Estimates from a network trained on simulations for possibly hypothetical materials (not calculations).

ML-r²SCAN run on NiCo₂Fe₅ in I4/mmm, #139 finished: shear modulus μ = 97 GPa
ML-r2SCAN+U run on Nb₂Mg₃O₈ in Pmmn, #59 finished: shear modulus μ = 55 GPa